formula  symmetry  system  theory  remark  result
MoSi<sub>2</sub>N<sub>4</sub> monolayer supported on molybdenum (110)  -  -  ML-r2SCAN+rVV10 with HSE06 band edges  this method failed a lab check  barrier height Φ<sub>Bn</sub> -0.05 eV
Ba<sub>2</sub>BiNbO<sub>6</sub>  Fm-3m, cubic  -  ML-r2SCAN  -  average linear thermal expansion coefficient at 300 K 10.7 ppm/K
Zn<sub>5</sub>Tl<sub>2</sub>In<sub>12</sub>Si<sub>5</sub>Sb<sub>4</sub>P<sub>20</sub>  I-42m, tetragonal  -  ML-r2SCAN  -  formation energy -0.26 eV/atom
YCdAsSe  C2/m, monoclinic  -  ML-r2SCAN+rVV10  -  CBM effective mass 0.46 mₑ
Sr<sub>2</sub>Bi<sub>2</sub>ZnTi<sub>3</sub>O<sub>12</sub>  P-1, triclinic  -  ML-r2SCAN+U  without LO-TO splitting  highest phonon wavenumber at q = 0 (without LO–TO splitting) 821 cm⁻¹
Hf<sub>0.5</sub>Zr<sub>0.5</sub>O<sub>1.45</sub>N<sub>0.36</sub> on top of tungsten disulfide monolayer  -  -  ML-r2SCAN with hybrid band edges  a learned potential made the glass; this method failed a lab check  conduction band offset (barrier for electrons) 1.38 eV
amorphous 44.9B<sub>2</sub>O<sub>3</sub>–29HfO<sub>2</sub>–26.1SiO<sub>2</sub> (mol%)  -  -  ML-r2SCAN+rVV10  a learned potential made the glass  E-modulus 51.1 GPa
Zr<sub>4</sub>ScTiBe<sub>2</sub>Co<sub>8</sub>  P2<sub>1</sub>, monoclinic  -  ML-r2SCAN  -  shear elastic modulus 73 GPa
Ba<sub>2</sub>CaWO<sub>6</sub>  I4/m, tetragonal  -  ML-r2SCAN  -  low-frequency dielectric constant 26.5
Sr<sub>3</sub>SbO<sub>6</sub>  R-3, rhombohedral  (01-12) face  ML-r2SCAN  -  specific surface energy 0.66 J/m2
RbSbP  C2/m, monoclinic  -  ML-r2SCAN+rVV10  -  estimated VBM–CBM gap 0.52 eV
Ca<sub>45</sub>Cu<sub>33</sub>Ta<sub>22</sub> glass  -  -  ML-r2SCAN  a learned potential made the glass  material density 4.99 g/cm^3
amorphous Si66Al22B12 oxide  -  -  ML-r2SCAN  a learned potential made the glass  ε<sub>s</sub> 4.27
amorphous 44TiO<sub>2</sub>–30.2ZrO<sub>2</sub>–15.1Ta<sub>2</sub>O<sub>5</sub>–10.7La<sub>2</sub>O<sub>3</sub> (mol%)  -  -  ML-r2SCAN+rVV10  a learned potential made the glass  energy of formation ΔE<sub>f</sub> -3.43 eV/atom
spinel MgIn<sub>2</sub>S<sub>4</sub>  -  -  ML-GW (G0W0 from r2SCAN)  -  estimated VBM–CBM gap 3.18 eV
Al<sub>4</sub>Sb<sub>3</sub>As  P-43m, cubic  Ir-on-Al substitution (IrAl)  an ML model of the study of a defect (r2SCAN+rVV10, against HSE06's band edges)  further charges may be stable  energy of formation of the defect with the Fermi energy at the gap centre, in the growth limit that favours it 3.35 eV
In0.0625Al0.9375As0.875Sb0.125/In0.4375Al0.5625As0.1875Sb0.8125 on GaAs(001)  -  -  ML-HSE06 + spin-orbit coupling  this method failed a lab check  valence-band edge of the first layer above that of the second layer -1.12 eV
Sc<sub>2</sub>(SO<sub>4</sub>)<sub>3</sub>  R-3c, rhombohedral  -  ML-r2SCAN  -  CBM effective mass 9.0 mₑ
Sn<sub>2</sub>SiO<sub>4</sub>  Cc, monoclinic  -  ML-r2SCAN  -  bulk modulus B 30.9 GPa
K<sub>5</sub>Cl<sub>4</sub>F  I4/mmm, tetragonal  -  ML-r2SCAN  -  low-frequency dielectric constant 5.41
Rb3AsSe3  P213  at 300 K  ML-r2SCAN+rVV10  -  isotopically pure κ<sub>ph</sub> 0.295 W/m-K
SrMnPO<sub>6</sub>  P312, trigonal  -  ML-r2SCAN+U  without LO-TO splitting  highest phonon wavenumber at q = 0 (without LO–TO splitting) 828 cm⁻¹
InSi<sub>2</sub>As  Pmn2<sub>1</sub>, orthorhombic  -  ML-r2SCAN+rVV10  -  shear elastic modulus 44.1 GPa
film of tetragonal cadmium tin phosphide (101) on orthorhombic Ag<sub>2</sub>GeS<sub>3</sub> (010)  -  -  ML-r2SCAN+rVV10  this method failed a lab check  work per unit area to separate the interface into two free surfaces 0.86 J/m2